Estimates, from a fitted model

# ML-estimated band gap [eV]; ML-estimated highest phonon frequency [cm-1]
BaEr₂S₅Zn: 2.69 370
Ba₂HfO₀.₁S₁.₉Se₂: 1.61 380
Sr₃AsCl₃: 2.88 200
Mg0.88Sr0.12O: 6.87 590
GdInSe₃: 1.40 220
K₃Nd₂SmCr₂S₉: 1.75 350
GaN₀.₉₄As₀.₀₆: 2.70 680
AgInTi₂O₆: 2.80 770
Rb₂Cd₀.₆₁Ca₀.₃₉Se₂O₆: 4.75 800
Li2ZnSn2S6 (space group Fdd2): 2.96 430
CaSiAg₂Se₄: 1.67 410
Rb₄BiAs₃Se₇: 1.08 270
Ho₂Mg₂Hg₃Te₈: 1.07 230
RbTa₃(TiO₆)₂: 3.34 990
Ga₀.₇₁Co₀.₂₉As₀.₅₄Sb₀.₄₆: 0.54 290
Ge4Te3S: 0.66 220
GdIn₀.₆Cd₁.₄Sb₂: 0.24 170
MgSm₂O₄: 5.15 620
CsLaCdS3 (space group Cmcm): 3.35 310
Al₀.₉₆Ga₀.₀₄As: 2.24 380
Mn₄V₀.₉₆P₅.₀₄N₁₂O: 2.76 1200
BaAgTeF (space group P4/nmm): 2.46 230
Tl₁₇P₅Pb₅O₄₃: 2.53 990
LiCe(CN₂)₂: 3.28 2000